# Predictions of a model fitted to DFT for possibly hypothetical materials

According to ML-r²SCAN with HSE06's shift, amorphous La2O3-SiO2-HfO2-ZrO2 (28.2 mol% La2O3, 26.9 mol% HfO2 and 14.1 mol% ZrO2, balance SiO2) (remark: a learned potential made the glass; this method failed a lab check) has a predicted Tauc gap of 5.64 eV.

At the ML-r2SCAN meta-GGA level, the orthorhombic YSI (011) surface [Pbca, no. 61] shows an ionisation energy of 6.60 eV.